# Output of a DFT surrogate for materials that may not exist (not first-principles results)

tetragonal SrP<sub>6</sub>N<sub>12</sub>H<sub>4</sub> (space group P4<sub>2</sub>/mnm)
functional: ML-DD-r2SCANH
DD-r2SCANH minimum direct gap minus fundamental gap: 0.037 eV